Estimated by a model fitted to DFT

Calculations on a Pd3Sn(100) (Pm-3m)/Ag(111) (Fm-3m) stack with ML-r2SCAN+rVV10 yield a separation work of 2.8 J/m2.